Machine-learning estimates, not calculations

formula; theory; remark; result
P4/mmm BaNb4O6(001) on I-43d Y2C3(100); surrogate r2SCAN+rVV10; -; ideal work of separation (W_sep) 1.97 J/m²
orthorhombic BaAg2(011)/tetragonal FeGa3(001) junction; surrogate r2SCAN+rVV10; this method failed a lab check: work of separation; ideal work of separation (W_sep) 1.58 J/m²
hexagonal PtSn(10-10)/monoclinic Bi2In4S9(100) junction; surrogate r2SCAN+rVV10; this method failed a lab check: work of separation; ideal work of separation (W_sep) 0.47 J/m²
Mg(0001)/C(110) (diamond type); surrogate r2SCAN+rVV10; this method failed its lab check; separation work 2.89 J/m²